Machine-learning estimates, not calculations

compound & theory & remark & result \\
\hline
B2 ErMg(110) on cubic GaN(110) & surrogate r²SCAN+rVV10 & this method failed a lab check: work of separation & work of separation per unit area 2.92 J/m2 \\
TiAl(101) on top of VSi-terminated V3Si(001) & surrogate r²SCAN+rVV10 & this method has passed no lab check, and failed one on pairs that react & interface separation energy 4.18 J/m2 \\
Fd-3m HfW2(111) on Fm-3m NdSb(100) & surrogate r²SCAN+rVV10 & - & work of separation per unit area 2.68 J/m2 \\
orthorhombic Ta5B6(111) on fcc Cu(110) & surrogate r²SCAN+rVV10 & - & work of separation per unit area 3.84 J/m2 \\
monoclinic Ni5Ge3(100) on orthorhombic Pt2Ge3(100) & surrogate r²SCAN+rVV10 & - & work of separation per unit area 3.13 J/m2 \\
cubic antiperovskite Ca3PN(110) on cubic GaP(110) & surrogate r²SCAN+rVV10 & - & work of separation per unit area 0.78 J/m2 \\
hexagonal Tb(0001) on orthorhombic Ti3B4(001) & surrogate r²SCAN+rVV10 & - & work of separation per unit area 2.77 J/m2 \\
cubic LaMg2(111) on 1T-PtTe2(0001) & surrogate r²SCAN+rVV10 & - & work of separation per unit area 1.62 J/m2 \\
tetragonal Hf3Si2(100) on cubic K2Se(111) & surrogate r²SCAN+rVV10 & this method failed a lab check: work of separation & work of separation per unit area 0.93 J/m2 \\
L12 NbIr3(111) on α-BiNbO4(010) & surrogate r²SCAN+rVV10 & this method failed a lab check: work of separation & work of separation per unit area 1.61 J/m2 \\
CoAl(110) on top of Sc2O3(110) & surrogate r²SCAN+rVV10 & this method failed a lab check: a work of adhesion's change between two substrates & interface separation energy 1.16 J/m2 \\
Re(0001) on top of Ta3N5(011) & surrogate r²SCAN+rVV10 & this method failed its lab check & interface separation energy 2.07 J/m2 \\
P-62m Pt2Ge(10-10) on Ia-3 AgSbF6(100) & surrogate r²SCAN+rVV10 & this method failed a lab check: work of separation & work of separation per unit area 0.95 J/m2 \\
Ce(001) on top of Ta2O5(100) & surrogate r²SCAN+rVV10 & this method failed a lab check: a work of adhesion's change between two substrates & interface separation energy 1.86 J/m2 \\
orthorhombic NiSi(001) on trigonal CdAs2O6(10-10) & surrogate r²SCAN+rVV10 & this method failed a lab check: work of separation & work of separation per unit area 3.58 J/m2 \\
Fm-3m HfC(100) on Fd-3m TiW(110) [bcc (110)] & surrogate r²SCAN+rVV10 & - & work of separation per unit area 3.65 J/m2 \\
cubic LaH2(111) on cubic PtAl(111) & surrogate r²SCAN+rVV10 & - & work of separation per unit area 3.06 J/m2 \\
anti-ThCr2Si2-type Gd2BiO2(103) on orthorhombic PtGe(001) & surrogate r²SCAN+rVV10 & - & work of separation per unit area 1.15 J/m2 \\
bcc V(110) on cubic Ir(111) & surrogate r²SCAN+rVV10 & - & work of separation per unit area 6.65 J/m2 \\
orthorhombic Ag2GeS3(010) on hexagonal MoSe2(0001) & surrogate r²SCAN+rVV10 & - & work of separation per unit area 0.32 J/m2 \\
cubic Fe4N(110) on orthorhombic AlInN2(100) [wurtzite (11-20)] & surrogate r²SCAN+rVV10 & this method failed a lab check: work of separation & work of separation per unit area 3.32 J/m2 \\
tetragonal PaAs2(001) on SiC(100) [F-43m] & surrogate r²SCAN+rVV10 & this method failed a lab check: work of separation & work of separation per unit area 2.95 J/m2 \\
Pa-3 CuS2(100) on I4/mmm Bi2O2Se(101) & surrogate r²SCAN+rVV10 & this method failed a lab check: work of separation & work of separation per unit area 0.41 J/m2 \\
tetragonal Pd4S(100) on wolframite-type NiWO4(120) & surrogate r²SCAN+rVV10 & this method failed a lab check: work of separation & work of separation per unit area 1.31 J/m2 \\
P42/mnm TaO2(100) on C2/c Ba2ZnO3(001) & surrogate r²SCAN+rVV10 & this method failed a lab check: work of separation & work of separation per unit area 1.81 J/m2 \\
Pm-3m YAg(111) on F-43m BP(110) & surrogate r²SCAN+rVV10 & this method failed a lab check: work of separation & work of separation per unit area 2.25 J/m2 \\
Fm-3m NbC(100) on F-43m InSb(100) & surrogate r²SCAN+rVV10 & this method failed a lab check: work of separation & work of separation per unit area 1 J/m2 \\
hexagonal Co(0001) on trigonal Ag2BaS2(10-11) & surrogate r²SCAN+rVV10 & this method failed a lab check: work of separation & work of separation per unit area 1.31 J/m2 \\
cubic Mo3Si(111) on rhombohedral ZrCl2(0001) & surrogate r²SCAN+rVV10 & this method failed a lab check: work of separation & work of separation per unit area 0.63 J/m2 \\
Fddd TiGe2(001) on Pmmn Ag3Sn(001) & surrogate r²SCAN+rVV10 & - & work of separation per unit area 1.58 J/m2 \\
monoclinic CuAl(001) on monoclinic Al2O3(100) & surrogate r²SCAN+rVV10 & this method failed a lab check: work of separation & work of separation per unit area 0.92 J/m2 \\
cubic LaB6(111) on palmierite-type Ba3V2O8(0001) & surrogate r²SCAN+rVV10 & this method failed a lab check: work of separation & work of separation per unit area 0.78 J/m2 \\